Rough figures, taken from calculations and perturbed at random

{"formula": "wurtzite GaN", "sg": "P6_3mc", "case": "vacancy–Ge complex (v_{N}–Ge_{Ga})", "xc": "approximate HSE06", "transition level above valence band (+2/+1) [eV]": 1.88}
{"formula": "wurtzite AlN", "case": "H–Be complex (H_{i}–Be_{Al})", "xc": "approximate HSE06", "transition level above valence band (0/-2) [eV]": 3.94}
{"formula": "diamond cubic Si", "case": "Pt–In complex (Pt_{Si}–In_{Si})", "xc": "approximate HSE06", "transition level above valence band (+1/0) [eV]": 0.94}
{"formula": "α-Al2O3", "sg": "R-3c", "case": "vacancy–Zn complex (v_{O}–Zn_{Al})", "xc": "approximate HSE06", "remark": "at or just beyond a band edge in HSE06", "transition level above valence band (-1/-2) [eV]": 7.77}
{"formula": "monoclinic ZrO2", "case": "C on the O site", "xc": "approximate HSE06", "remark": "C_O(+6) may not be converged; the host may rearrange around C_O(+4)", "transition level above valence band (+6/+4) [eV]": 2.92}